formula  space group  system  functional  remark  result
MgCu₃In₃(0001) surface  R3m  -  ML-DFT (r2SCAN)  -  surface energy 0.78 J/m^2
Ni₁₀GeP₃(0001) surface  P3̄m1  -  ML-RPBE  -  ΔE_OH* (RPBE) -0.07 eV
CaCO3  P3121  (01-12) surface  ML-r2SCAN+rVV10  -  ionisation energy 6.24 eV
ScBO₃(011̄2) surface  R32  from the bulk band edges  ML-hybrid DFT (HSE06)  -  ionisation energy 8.62 eV
ZnGeP₂  I4̄2d  Gd substituting for Zn (Gd_Zn)  ML-r2SCAN with HSE06 band edges  further charges may be stable; 4f levels left out  (+/0) charge transition level above the VBM 1.74 eV
K₃Sc₂AcS₆  C2/m  -  ML-r2SCAN+rVV10  -  formation enthalpy -2.08 eV per atom
Sc₁₁Al₄W₃N₂₁  Cm  -  ML-DFT (r2SCAN)  without LO-TO splitting  highest Γ-point phonon frequency 871 cm⁻¹
Fm3̄m lanthanum monoselenide (100) contact on I4̄2m copper cadmium germanium selenide (001)  -  -  ML-r2SCAN+rVV10 with HSE06 band edges  this method failed a lab check  Schottky barrier Φn 0.15 eV
a-SiO₂ with a crystalline Zr₃TiC₄ metal gate  -  -  ML-DFT (r2SCAN)  a learned potential made the glass; this method failed a lab check  Φm,eff 3.99 eV
Tl7Na36S22  Fm-3m  Na and Tl on each other's sites, charge: 0  ML-r2SCAN+rVV10  -  formation energy of a pair of neighbouring anti-site defects 0.27 eV
K₆Na₄Si₅H₁₀F₂₀  C2/c  -  ML-hybrid DFT (HSE06)  -  predicted bandgap energy 7.48 eV
BeGa₂S₄(100) surface  I4̄  from the bulk band edges  ML-hybrid DFT (HSE06)  -  ionisation energy 7.66 eV
PdAu(011̄2) surface  R3̄m  -  ML-RPBE  -  work function φ 5.14 eV
CoZnGe  P4/nmm  (001) surface  ML-DFT (r2SCAN)  -  work function φ 4.15 eV
InGeAsO₆  P321  -  ML-r2SCAN+rVV10  -  electron effective mass m* 0.259 m₀
P6/mmm NbAu₂(112̄0) contact on F4̄3m indium phosphide (110)  -  -  ML-r2SCAN+rVV10 with HSE06 band edges  this method failed a lab check  Schottky barrier Φn 0.29 eV
Zn₂MoO₄(TeO₃)  P2₁  H interstitial (Hᵢ), in the growth that favours it most  ML-r2SCAN with HSE06 band edges  further charges may be stable  defect formation energy with EF halfway between the VBM and CBM 0.33 eV
CsBI4  Pnma  (103) surface  ML-r2SCAN+D4  -  surface energy 0.12 J/m^2
aluminum nitride (101̄0) covered by Au₂Ga  -  -  ML-r2SCAN with HSE06 band edges  this method failed a lab check  Schottky barrier Φn 2.72 eV
P6₃/mmc Pt₂Si₃(101̄0) contact on Pnma praseodymium scandate (101)  -  -  ML-r2SCAN+rVV10 with HSE06 band edges  this method failed a lab check; 4f levels left out  Schottky barrier Φn 2.30 eV
silicon(110) covered by Nb₃Ir, with H segregated at the interface  -  -  ML-r2SCAN with HSE06 band edges  this method failed a lab check  Schottky barrier Φn 0.43 eV
Si-As-Ge-Se glass (35 at.% As, 22 at.% Ge and 6 at.% Se, balance Si)  -  -  ML-r2SCAN+D3  a learned potential made the glass  energy of formation (E_form) -0.14 eV per atom
Ca₄HfAlPd₂Rh₂  P3m1  -  ML-DFT (r2SCAN)  -  electron-phonon resistivity at 300 K 27.6 uOhm cm
CdS₀.₂₅Se₀.₀₆₂₅Te₀.₆₈₇₅/cadmium telluride heterojunction grown on GaSb(001)  -  -  ML-HSE06 + spin-orbit coupling  this method failed a lab check  VBO (CdS₀.₂₅Se₀.₀₆₂₅Te₀.₆₈₇₅ relative to CdTe) -0.29 eV